{"compound": "Mg9Zn2Sn", "space_group": "P4/mmm", "method": "ML-r2SCAN meta-GGA", "−ε1/ε2 at 633 nm": 1.59}
{"compound": "orthorhombic La-Ta-Fe-Rh compound La3Ta4Fe3Rh", "space_group": "Immm", "method": "ML-r2SCAN meta-GGA", "−ε1/ε2 at 633 nm": 0.05}
{"compound": "Y2PtAg", "space_group": "P4/mmm", "method": "ML-r2SCAN meta-GGA", "−ε1/ε2 at 633 nm": 0.58}
{"compound": "hexagonal Ba-Mg-Zn compound Ba2Mg6Zn3", "space_group": "P-62m", "method": "ML-r2SCAN meta-GGA", "−ε1/ε2 at 633 nm": 1.27}
{"compound": "orthorhombic Ca-La-Al-Zn compound Ca2La5AlZn8", "space_group": "Imma", "method": "ML-r2SCAN+rVV10", "−ε1/ε2 at 633 nm": 0.30}
{"compound": "Ge3Zn12Al", "space_group": "P4/mmm", "method": "ML-r2SCAN meta-GGA", "−ε1/ε2 at 633 nm": 1.09}
{"compound": "orthorhombic Sc-Ni-Zn compound Sc3NiZn2", "space_group": "Cmmm", "method": "ML-r2SCAN meta-GGA", "−ε1/ε2 at 633 nm": 0.00}
{"compound": "tetragonal Ga2GeW9", "space_group": "P4/mmm", "method": "ML-r2SCAN meta-GGA", "−ε1/ε2 at 633 nm": 0.00}